Properties predicted by machine learning for materials that may not exist (not first-principles results).

Calculations on a film of Ge2Sb2Te5(0001) (P-3m1) on AlSb(111)B (F-43m) with ML-r²SCAN+rVV10 with HSE06 band edges yield a hole barrier from the film into the substrate of -0.16 eV.